Task: estimate the ML-HSE06 result for a Mg-for-Ca substitution in Ca3Ga2P4 (calcium gallium phosphide) in C2/c, monoclinic (remark: further charges may be stable).
Answer: transition level below conduction band (0/-1) 0.05 eV

Task: estimate the ML-HSE06 result for N on O's site in Ag2CdO4 in I41/a (remark: further charges may be stable).
Answer: transition level below conduction band (0/-1) 0.08 eV

Q: What does ML-DD-RSH-CAM give for a C-for-N substitution in Mg2NF in I4_1/amd, tetragonal (remark: further charges may be stable)?
A: The transition level below conduction band (0/-1) is 2.19 eV.

Q: What does ML-DD-RSH-CAM give for N on O's site in YOF in P4/nmm (remark: further charges may be stable)?
A: The transition level below conduction band (0/-1) is 4.86 eV.

Q: What does ML-HSE06 give for an Al-for-Sn substitution in BeSnAsP in I2_12_12_1, orthorhombic (remark: further charges may be stable)?
A: The transition level below conduction band (0/-1) is 1.34 eV.

Q: What does ML-HSE06 give for a Co-for-Zn substitution in Cd2ZnSe2S in Cmc2_1, orthorhombic (remark: further charges may be stable)?
A: The transition level below conduction band (0/-1) is 0.01 eV.

Q: What does ML-r²SCAN with HSE06 band edges give for a Sb-for-Ge substitution in ordered HgGeAs0.5P1.5 in C2, monoclinic (remark: further charges may be stable)?
A: The transition level below conduction band (0/-1) is 0.01 eV.

Q: What does ML-HSE06 give for a Sb-for-Se substitution in AgScP2Se6 in P-31c, trigonal (remark: further charges may be stable)?
A: The transition level below conduction band (0/-1) is 1.34 eV.

Task: estimate the ML-r²SCAN+rVV10 with HSE06 band edges result for a Na-on-Fr antisite defect in Fr2NaErCl6 (francium sodium erbium chloride) in Fm-3m, cubic (remark: further charges may be stable; 4f levels left out).
Answer: transition level below conduction band (0/-1) 0.71 eV

Q: What does ML-r²SCAN+rVV10 with HSE06 band edges give for a Sn-for-As substitution in RbGe3As3 in Pnma, orthorhombic (remark: further charges may be stable)?
A: The transition level below conduction band (0/-1) is 1.06 eV.

Q: What does ML-r²SCAN with HSE06 band edges give for interstitial Sm in Sm4Hf3O12 (samarium hafnium oxide) in P1, triclinic (remark: further charges may be stable; 4f levels left out)?
A: The transition level below conduction band (0/-1) is 0.69 eV.

Task: estimate the ML-HSE06 result for a N-for-O substitution in La2O3 (lanthanum oxide) in P-3m1, trigonal (remark: further charges may be stable).
Answer: transition level below conduction band (0/-1) 3.04 eV